Learned estimates of DFT results for materials that may not exist:

ML-r²SCAN+rVV10 predicts that the interface between Ni (111) and RuB2 (210) (remark: this method failed a lab check) has a work of separation of 3.92 J/m².
ML-r²SCAN+rVV10 gives the interface between Al (001) and PbF2 (111) (remark: this method failed a lab check) a work of separation of 0.71 J/m².
ML-r²SCAN+rVV10 gives the interface between Al (111) and MoB2 (01−12) (remark: this method failed a lab check) a work of separation of 3.09 J/m².
ML-r²SCAN+rVV10 gives CuAu(101) on CaO(001) (rock salt structure) (remark: this method failed a lab check) a work of separation of 0.86 J/m².